Q: What does ML-r2SCAN meta-GGA give for La$_4$Mg (No. 87)?
A: The absorption cross section per unit volume of a small sphere in water from 700 to 1350 nm is 3.28 μm²/μm³.

Task: estimate the ML-r2SCAN meta-GGA result for La2Al2Si3 (C2/m).
Answer: absorption cross section per unit volume of a small sphere in water from 700 to 1350 nm 5.26 μm²/μm³

Task: estimate the ML-r2SCAN meta-GGA result for V5CAu2 (Pbam).
Answer: absorption cross section per unit volume of a small sphere in water from 700 to 1350 nm 3.77 μm²/μm³

Task: estimate the ML-r2SCAN meta-GGA result for La5ThZn2Cd3Sn (P31m).
Answer: absorption cross section per unit volume of a small sphere in water from 700 to 1350 nm 4.42 μm²/μm³

Task: estimate the ML-r2SCAN meta-GGA result for Ca$_2$CuNiN$_2$ (No. 47).
Answer: absorption cross section per unit volume of a small sphere in water from 700 to 1350 nm 9.3 μm²/μm³

Q: What does ML-r2SCAN meta-GGA give for Sc3Mg3PdSi2 (Pm)?
A: The absorption cross section per unit volume of a small sphere in water from 700 to 1350 nm is 5.18 μm²/μm³.

Task: estimate the ML-r2SCAN meta-GGA result for Ta$_4$Ti$_3$Os$_3$PdPt$_6$ (No. 8).
Answer: absorption cross section per unit volume of a small sphere in water from 700 to 1350 nm 3.61 μm²/μm³

Q: What does ML-r2SCAN meta-GGA give for Zn3Pt8Au2O26 (P-43n)?
A: The absorption cross section per unit volume of a small sphere in water from 700 to 1350 nm is 8.06 μm²/μm³.

Q: What does ML-r2SCAN meta-GGA give for Ba3Ga4Co2Ni2 (C2/m)?
A: The absorption cross section per unit volume of a small sphere in water from 700 to 1350 nm is 6.38 μm²/μm³.

Q: What does ML-r2SCAN meta-GGA give for Li2Pt5Al (Pbam)?
A: The absorption cross section per unit volume of a small sphere in water from 700 to 1350 nm is 3.64 μm²/μm³.

Task: estimate the ML-r2SCAN meta-GGA result for BaAgSi$_2$ (No. 63).
Answer: absorption cross section per unit volume of a small sphere in water from 700 to 1350 nm 7.80 μm²/μm³

Task: estimate the ML-r2SCAN meta-GGA result for SrIr3Al2 (P6/mmm).
Answer: absorption cross section per unit volume of a small sphere in water from 700 to 1350 nm 3.29 μm²/μm³

Task: estimate the ML-r2SCAN meta-GGA result for PuTiAlGa$_4$Cu (No. 141).
Answer: absorption cross section per unit volume of a small sphere in water from 700 to 1350 nm 3.99 μm²/μm³

Task: estimate the ML-r2SCAN meta-GGA result for Ti$_3$TaMn (No. 12).
Answer: absorption cross section per unit volume of a small sphere in water from 700 to 1350 nm 4.16 μm²/μm³

Q: What does ML-r2SCAN meta-GGA give for Sc$_3$Ru$_2$Ir (No. 123)?
A: The absorption cross section per unit volume of a small sphere in water from 700 to 1350 nm is 8.8 μm²/μm³.

Task: estimate the ML-r2SCAN meta-GGA result for BaHf$_2$GeP (No. 107).
Answer: absorption cross section per unit volume of a small sphere in water from 700 to 1350 nm 7.24 μm²/μm³

Task: estimate the ML-r2SCAN meta-GGA result for La$_3$Pd$_8$Sb (No. 160).
Answer: absorption cross section per unit volume of a small sphere in water from 700 to 1350 nm 4.79 μm²/μm³

Q: What does ML-r2SCAN meta-GGA give for Zn$_4$GaCu$_2$Ni$_2$Pd (No. 12)?
A: The absorption cross section per unit volume of a small sphere in water from 700 to 1350 nm is 4.65 μm²/μm³.

Q: What does ML-r2SCAN meta-GGA give for Ba$_5$MgAu$_4$ (No. 10)?
A: The absorption cross section per unit volume of a small sphere in water from 700 to 1350 nm is 9.2 μm²/μm³.

Task: estimate the ML-r2SCAN meta-GGA result for LaNiRhBiP (No. 129).
Answer: absorption cross section per unit volume of a small sphere in water from 700 to 1350 nm 5.79 μm²/μm³

Q: What does ML-r2SCAN meta-GGA give for NbPd$_5$Pt$_6$ (No. 42)?
A: The absorption cross section per unit volume of a small sphere in water from 700 to 1350 nm is 2.79 μm²/μm³.

Q: What does ML-r2SCAN meta-GGA give for Ni$_2$Bi$_2$Au$_4$P (No. 139)?
A: The absorption cross section per unit volume of a small sphere in water from 700 to 1350 nm is 4.17 μm²/μm³.

Task: estimate the ML-r2SCAN meta-GGA result for Sr2PdCu6Al3 (P2/m).
Answer: absorption cross section per unit volume of a small sphere in water from 700 to 1350 nm 3.79 μm²/μm³

Q: What does ML-r²SCAN+rVV10 give for LiTi3S6 (P-3m1)?
A: The absorption cross section per unit volume of a small sphere in water from 700 to 1350 nm is 3.90 μm²/μm³.